To the reader: each result here is what a machine-learned model estimates the named functional would give, not a calculation or measurement. Some random noise has been added.

The value we adopt for the ML-HSE06 capture energy (drop in energy on adding one neutral interstitial to the neutral cluster) of the complex formed when zirconium at an interstitial site joins a dopant-vacancy complex of composition Te4V in Ge (germanium) is about 1.55 eV.
Question: For the interface between Sn(100) and B-terminated ScB2(0001) containing chlorine at 0.67 monolayer coverage (remark: not checked against measurements), what is the interfacial work of separation (both surfaces relaxed, impurity retained by the one that binds it more strongly) in ML-r2SCAN? Answer: about 0.15 J/m².
The ML-r2SCAN prediction for the relaxed film-substrate work of separation of an interface holding 7.6 sulfur atoms per square nanometre between Sn(100) and ZrN(001) (remark: not checked against measurements) is 0.5 J/m².
The ML-HSE06 prediction for the binding energy of the complex for neutral defects (positive means attraction) of an Ag–Fe defect pair (Ag(Si)–Fe(i)) in Si is about 1.75 eV.
The ML-HSE06 data give the binding energy of the complex (energy cost of separating the pair) for neutral pair from neutral constituents for Zn on Al's site next to interstitial Sc in zinc-blende AlAs (F-43m) as 2.4 eV.
Within the ML-HSE06 approximation, the binding energy (positive if they attract) (between neutral defects) for interstitial Au next to interstitial Pt in ZrSiO4 (I41/amd) takes the value about 3.54 eV.
Estimated relaxed interfacial work of separation for Pd2Si(10-11) coated with Ta(110), with 11.7 atoms of chlorine per square nanometre at the boundary (remark: this method has passed no lab check, and failed one on pairs that react) (ML-r²SCAN+rVV10): 0.7 J/m².
Q: What is the ML-HSE06 binding energy (positive if they attract) (between neutral defects) for the carbon–tungsten complex (C<sub>i</sub>–W<sub>i</sub>) in Ge? A: 2.39 eV.
In the case of a S–Cr defect pair (S(i)–Cr(Si)) in zinc-blende SiGe (an ordered alloy), the binding energy of the complex (positive = bound) for neutral defects from ML-HSE06 is 1.4 eV.
When RuAl(110) in contact with bixbyite-structured In2O3(110) across an interface containing 11.0 chlorine atoms per square nanometre (remark: this method failed a lab check: a work of adhesion's change between two substrates) is treated with ML-r²SCAN+rVV10, the relaxed separation work (lower of the values for leaving the impurity on the film or on the substrate) is 0.3 J/m².
Entry for the niobium-silver pair (Nb$_{Ga}$–Ag$_{i}$) in zinc-blende gallium monophosphide: ML-HSE06 association energy for neutral pair from neutral constituents (positive means attraction) = 1.14 eV.
According to ML-r²SCAN+rVV10, the relaxed work of separation for a layer of TiAl(101) on a substrate of TaN-terminated Ta2N(11-21) with 5.9 sulfur atoms per square nanometre sandwiched between them (remark: this method has passed no lab check, and failed one on pairs that react) equals 1.38 J/m².
At the ML-HSE06 level, the binding energy (positive if they attract) (between neutral defects) for a Ti–Hf defect pair (Ti_i–Hf_Si) in Si is about 1.1 eV.
For the Au(111)/Sr-terminated SrVO3(001) interface after the addition of 3.4 atoms of nitrogen per square nanometre (remark: not checked against measurements), ML-r2SCAN gives the relaxed work of adhesion as 1.01 J/m².
Property: bulk-to-interface transfer energy (dopant energy at the best interface site minus that in the semiconductor); system: selenium on the Si sublattice placed at the PtZn-on-SiGe(110) interface (remark: an idealized interface); ML-r2SCAN value: -1.7 eV.
[ML-r2SCAN] The interfacial segregation energy for a substitutional tin atom at the interface of Si(110) with an overlayer of NbGe2 (remark: an idealized interface) is about -0.6 eV.
